Calculated results with some random noise added

Within approximate DFT-HSE06, C on N's site next to Hf on Al's site in wurtzite AlN (space group P63mc) is found to have an E_b (C_N⁺¹ + Hf_Al⁺¹ + h⁺ -> (C_N–Hf_Al)⁺³, energy released on pairing) of -0.12 eV.
Within approximate DFT-HSE06, a La dopant on a Hf site paired with a Ta dopant on a Hf site (La_Hf–Ta_Hf) in polar orthorhombic HfO₂ (space group #29) is found to have an E_b (La_Hf⁻¹ + Ta_Hf⁰ -> (La_Hf–Ta_Hf)⁻¹, energy released on pairing) of 0.19 eV.
Within approximate DFT-HSE06, an interstitial H atom paired with an interstitial H atom (Hᵢ–Hᵢ) in Si is found to have an E_b (Fermi energy at mid-gap, energy released on pairing) of 1.1 eV.
Co interstitial migration in 3C-CSi (singly positive, unpaired electrons: 2) was studied in approximate DFT-r2SCAN, where its barrier to long-range migration in three dimensions equals 2.38 eV.
A C dopant on a Si site paired with an interstitial K atom (C_Si–Kᵢ) in alpha-quartz O₂Si was studied in approximate DFT-HSE06, where its charge-state transition level (+1/0) referenced to the VBM equals 5.63 eV.